Machine-learning estimates, not calculations

surrogate HSE06 gives Al on Mo's site next to interstitial Cr in 2H-MoS2 (remark: shallow levels aren't counted) a 0/-1 charge-state transition energy above the VBM of 0.53 eV. surrogate HSE06 gives Ge on Si's site next to In on Si's site in beta-Si3N4 (P63/m) (remark: shallow levels aren't counted) a position of the -1/-3 level above the VBM of 5.06 eV. estimated HSE06 predicts that the Li_Al-Nb_Al pair in 2H-AlN (remark: shallow levels aren't counted) has a transition level above valence band (-1/-2) of 4.95 eV. ML-estimated HSE06 gives a nearest-neighbor pair of a Fe atom at an interstitial site and interstitial Fe in monoclinic ZrO2 (remark: shallow levels aren't counted) a +3/+2 level, VBM-referenced of 2.08 eV.